Estimates from a network trained on simulations for real and hypothetical materials (not simulated directly)

compound & functional & n-type Schottky barrier [eV] \\
\hline
rock salt-type MgO(001) covered by Hf(0001) & ML-r2SCAN+rVV10 with HSE06 band edges & 2.38 \\
TiN(001) on Ca-ended CaZrO3(010) (orthorhombic perovskite structure) & ML-r2SCAN+rVV10 with HSE06 band edges & 0.92 \\